amorphous 48.7Y2O3·31.9TiO2·14.3P2O5·5Al2O3; ML-r2SCAN+rVV10 (remark: a learned potential made the glass); density ρ: 4.48 g/cm3
amorphous 78.8TiO2·21.2Li2O; ML-r2SCAN+rVV10 (remark: a learned potential made the glass); density ρ: 3.58 g/cm3